# Predictions of a model fitted to DFT for real and hypothetical materials

VSe2Br2 (C2/m) (at 300 K) was studied in ML-r2SCAN+rVV10, where its isotopically pure lattice thermal conductivity equals 3.5 W/(m K).